Se-Ge-Si glass (27 at.% Ge and 27 at.% Si, balance Se) by ML-r²SCAN+D3 (remark: a learned potential made the glass) → formation energy -0.1 eV atom⁻¹